Estimated by a model fitted to DFT

Crystal  Theory  Ideal work of separation (W_sep) [J/m2]
HfSi(001) deposited on Al(111)  ML-r²SCAN+rVV10  2.17
BaAgSb(0001) deposited on Ho2O2Se(0001)  ML-r²SCAN+rVV10  0.35